Estimates, from a fitted model

Here we consider V0.085Co1.615Sn, which has an ML-estimated elastic constant C12 of 74 gigapascals. Here we consider Hg0.8Cd0.2O, which has an ML-estimated elastic constant C12 of 36.5 gigapascals.